ML-r²SCAN, quasi-harmonic to first order gives Ba$_4$Nb$_{25}$S$_{40}$ (P2/m, monoclinic) a mean linear thermal expansion at 300 K by r2SCAN of 9.8 10⁻⁶/K.
ML-r²SCAN predicts that Au in dilute solid solution in aluminum has a heat of solution from its element of -0.47 eV.
ML-RPBE predicts that a (119) slab of La$_2$Ni$_4$GeCN$_2$ (Fmmm, orthorhombic) has an adsorption energy of H by RPBE of -0.50 eV.
ML-HSE06 + spin-orbit coupling gives the AlP/Al$_{0.3125}$Ga$_{0.6875}$P interface on a (001) GaAs substrate (remark: this method failed a lab check) an electron barrier from the first layer into the second of 0.28 eV.